* Al10 Ba3 La10 O35 Sr2 [I4/mmm]: ML-r2SCAN meta-GGA (remark: without LO-TO splitting) highest optical phonon frequency at Γ 772 cm⁻¹
* Sc3BSe6 [P-1], (010) surface: ML-r2SCAN meta-GGA E_surf 0.30 J/m²
* amorphous Sb0.76Ge0.18In0.06: ML-r2SCAN meta-GGA (remark: a learned potential made the glass) low-frequency dielectric constant 33.3
* K3Cd2RhO6 [C2/m], (31-2) surface: ML-r2SCAN meta-GGA E_surf 0.54 J/m²
* Ag2 Ge1 Hg1 S2 Te2 [C2], N_{S}: ML-r2SCAN+rVV10 with HSE06 band edges (remark: further charges may be stable) (0/−) defect level above the top of the valence band 0.11 eV
* amorphous Te0.31Ga0.29Sb0.22Se0.18: ML-r2SCAN+rVV10 (remark: a learned potential made the glass) mass density ρ_m 5.42 g/cm³
* GaO2H (100) deposited on Bi2In4S9 (100): ML-r2SCAN+rVV10 (remark: this method failed a lab check) work of separation 0.30 J/m²
* bcc Cr, dilute limit of Sn doping: ML-r2SCAN meta-GGA enthalpy of solution from the pure element 1.06 eV
* CaSeO4 [Cmce]: ML-HSE06 hybrid DFT estimated bandgap energy 5.85 eV
* Ba1 In1 Rh2 [P6_3/mmc]: ML-r2SCAN meta-GGA E_f -0.36 eV atom⁻¹
* Ba8Cu5O10 [Cm]: ML-r2SCAN meta-GGA (remark: without LO-TO splitting) highest optical phonon frequency at Γ 638 cm⁻¹
* La6Ta3Cr4Si2 [P6222]: ML-r2SCAN, from the Fermi surface mean plasma frequency 1.66 eV
* Ba3 La2 Sb4(001) surface [P2_12_12_1]: ML-r2SCAN meta-GGA VBM depth below vacuum 3.07 eV
* stack of two ZnSb2Te4 monolayers: ML-r2SCAN+rVV10 (remark: this method failed a lab check) work of separation 0.319 J/m²
* Ag3 Cd2 Ga3 Se9 Zn1 [P-1]: ML-r2SCAN meta-GGA ion-clamped dielectric constant (r²SCAN) 7.17
* C14H13BiNO7 [P-1]: ML-r2SCAN+rVV10 modulus of elasticity in shear 8.3 GPa